Approximate values: calculated results with some random noise added.

The approximate HSE06 + SOC electron barrier from the first layer into the second for the junction between AlP0.3125As0.6875 and AlP0.6875As0.3125 grown on GaAs(001) is about -0.2 eV.
In this work, the electron barrier for the WSi2N4 monolayer/Y(0001) interface (remark: the sheet didn't stay whole; this method failed a lab check: a barrier's change between two contacts, against spectra) at the approximate r2SCAN+rVV10 with HSE06 band edges level is about 0.63 eV.
The predicted migration barrier (in all three dimensions) for migration of the Fe interstitial in diamond-cubic C (q = +1, unpaired electrons: 1), using approximate hybrid DFT (HSE06), is 0.93 eV.
Question: For the O–Se complex (O_As–Se_As) in zinc-blende GaAs (F-43m, cubic), what is the metastable transition level above valence band (+2/+1) in approximate DFT (r2SCAN)? Answer: 0.53 eV.
[approximate DFT (r2SCAN)] The lowest energy found relative to the nearest pair (charge +3, 5.37 Å apart) for the F–vacancy complex (F_O–V_O) in rhombohedral LaAlO3 (R-3c, rhombohedral) is -0.27 eV.
Modelling Tb on GaAs(110) (remark: this method failed a lab check: a barrier's change between two contacts on one III–V crystal; this method failed a lab check: a barrier's change between two nitrides or other such compounds on Si or Ge; 4f levels left out) with approximate r2SCAN with HSE06 band edges, one finds that the hole barrier is 1.1 eV.
Property: electron barrier from the lower sheet into the upper; system: a bilayer with W0.5Mo0.5S2 on top of PtTeSe; approximate r2SCAN+rVV10 with HSE06 band edges value: 0.26 eV.
The table lists the approximate DFT (r2SCAN) metastable transition level above valence band (-1/-2) for Mg on Zn's site next to interstitial O in InGaZnO4 (P2/m, an ordered alloy) as about 1.88 eV.
Using approximate DFT (r2SCAN), we find that the segregation energy (from the interior of Si) for substitutional Mg on Ge or Si sites at the Ge/Si(001) interface (0.84×10¹⁴ per cm²) is -1.08 eV.
We report the approximate r2SCAN (VASP, relaxed) segregation energy from the bulk for substitutional gallium on silicon site 1 of the film, surrounded by 1 Ge and 3 Si atoms, in sample 7 of an amorphous Ti0.50(Si,Ge)0.50 contact to Si0.5Ge0.5 as -0.30 eV.
Here the hole barrier for the InP(001)–Nb3Pt interface (remark: this method failed its lab check) is given by approximate r2SCAN with HSE06 band edges as 1.39 eV.
The approximate DFT (r2SCAN) functional places the transition level above valence band (+3/+2) for the Ga–S complex (Ga_Si–S_O) in alpha-quartz SiO2 (P3221, trigonal) (remark: Ga_Si–S_O(+3) has rearranged away from the named sites; Ga_Si–S_O(+3) may not be converged) at -0.9 eV.
Property: segregation energy from the bulk; system: substitutional Ga on Si site 1 (1 Ge and 3 Si neighbors) in layer 4 of the a-Ti0.50(Si,Ge)0.50/Si0.5Ge0.5 interface (sample 4); approximate HSE06 + SOC value: about -0.6 eV.
Within the approximate hybrid DFT (HSE06) approximation, the binding energy (positive if they attract) (between neutral defects) for the La–Mg complex (La_Sr–Mg_Ti) in tetragonal SrTiO3 (remark: sensitive to the host's soft mode; the perfect host can distort, which the reference lacks; the host may rearrange around Mg_Ti(0)) takes the value 2.26 eV.
